Estimated by a model fitted to DFT

1. P4/mmm FePt(101) on Pnma PtSi(011): estimated r2SCAN+rVV10 work of separation 2.92 J/m²
2. cubic Nb3Au(110) on rhombohedral SrSn2As2(0001): estimated r2SCAN+rVV10 work of separation 2.33 J/m²
3. Pa-3 PdAs2(110) on Cmc21 BaMgF4(010): estimated r2SCAN+rVV10 (remark: this method failed a lab check: work of separation) work of separation 0.4 J/m²
4. orthorhombic CuTe(001) on tetragonal TbPO4(110): estimated r2SCAN+rVV10 (remark: this method failed a lab check: work of separation) work of separation 0.23 J/m²
5. YAlO3(001)/Al(111) interface: estimated r2SCAN+rVV10 (remark: this method failed a lab check: a work of adhesion's change between two substrates) work of separation 1.27 J/m²
6. hexagonal Cd(10-11) on tetragonal FePd(101): estimated r2SCAN+rVV10 work of separation 2.46 J/m²
7. hexagonal Ta3AlC2(0001) on tetragonal Pt2Si(101): estimated r2SCAN+rVV10 work of separation 4.18 J/m²
8. tetragonal ZrS(001) on cubic BeS(100): estimated r2SCAN+rVV10 (remark: this method failed a lab check: work of separation) work of separation 0.94 J/m²
9. tungsten carbide-structured TaN(10−10)/Cd(0001) interface: estimated r2SCAN+rVV10 (remark: this method has passed no lab check, and failed one on pairs that react) work of separation 0.95 J/m²
10. cubic Au(100) on hexagonal Ti2AlN(0001): estimated r2SCAN+rVV10 work of separation 4.47 J/m²
11. cubic Pb(111) on cubic BeS(111)A: estimated r2SCAN+rVV10 (remark: this method failed a lab check: work of separation) work of separation 0.6 J/m²
12. cubic Sc3InN(100) on cubic ScSb(100): estimated r2SCAN+rVV10 work of separation 1.63 J/m²
13. I4/mmm In(101) on Fd-3m LaMg2(111): estimated r2SCAN+rVV10 work of separation 2.27 J/m²
14. cubic Ir(100) on tetragonal TaNi2(001): estimated r2SCAN+rVV10 work of separation 5.56 J/m²
15. P63mc InN(10-10) on P21/c Ca3WO6(001): estimated r2SCAN+rVV10 work of separation 1.42 J/m²
16. hexagonal Hf2S(0001) on tetragonal ZrH2(101): estimated r2SCAN+rVV10 work of separation 3.26 J/m²
17. orthorhombic Fe3C(010) on tetragonal NbGa3(101): estimated r2SCAN+rVV10 work of separation 3.97 J/m²
18. orthorhombic Ru5Si3(100) on cubic RbF(100): estimated r2SCAN+rVV10 (remark: this method failed a lab check: work of separation) work of separation 0.63 J/m²
19. tetragonal BaNb4O6(100) on cubic GaAs(110): estimated r2SCAN+rVV10 (remark: this method failed a lab check: work of separation) work of separation 1.36 J/m²
20. I-42d CuInS2(101) on R3m MoS2(0001): estimated r2SCAN+rVV10 work of separation 0.26 J/m²
21. Fd-3m Ge(100) on I4/mmm Ca4As2O(001): estimated r2SCAN+rVV10 work of separation 0.98 J/m²
22. P63/mmc Ti2AlN(0001) on R-3m MgCN2(01-12): estimated r2SCAN+rVV10 (remark: this method failed a lab check: work of separation) work of separation 1.44 J/m²
23. cubic GaP(110) on trigonal CaMg2As2(0001): estimated r2SCAN+rVV10 work of separation 0.78 J/m²
24. cubic Li(110) on monoclinic YTaO4(11-1): estimated r2SCAN+rVV10 (remark: this method failed a lab check: work of separation) work of separation 1.2 J/m²